These calculated values have been blurred a little, so none is exact.

Estimated work of separation for Pnma Co2Si(001) on P-6m2 WN(0001) (approximate r2SCAN+rVV10): 5.79 J/m².
The approximate r2SCAN+rVV10 functional places the work of separation for the cubic ZrCoBi(110)/trigonal Te(10-10) interface at about 1.30 J/m².
At the approximate r2SCAN+rVV10 level, the work of separation for C2/m As2Te3(001) on P-3m1 SrZn2P2(0001) is about 0.71 J/m².
Within the approximate r2SCAN+rVV10 approximation, the work of separation for P-3m1 Ta2C(0001) on F-43m InSb(111)A (remark: this method failed a lab check: work of separation) takes the value about 3.03 J/m².
For the tetragonal HgCdTe2(112) [zincblende (110)]/tetragonal AgAlSe2(101) interface, we find the approximate r2SCAN+rVV10 work of separation to be about 0.3 J/m².
At the approximate r2SCAN+rVV10 level, the work of separation for P-1 In4Sn3O12(001) on Pnma SrH2(100) is 1.2 J/m².
The approximate r2SCAN+rVV10 work of separation for the monoclinic Y2SiO5(10-1)/orthorhombic SrZnO2(101) interface is 1.01 J/m².
For the TiO2(110) (P42/mnm)/cubic Si(111) interface, approximate r2SCAN+rVV10 gives the work of separation as 1.49 J/m².
With approximate r2SCAN+rVV10, the work of separation for Pm-3m NbIr3(111) on Pnma NdBO3(011) (remark: this method failed a lab check: work of separation) is about 1.35 J/m².
Within approximate r2SCAN+rVV10, the work of separation for the cubic Ag2O(110)/cubic K2PdCl6(110) interface comes to 0.53 J/m².
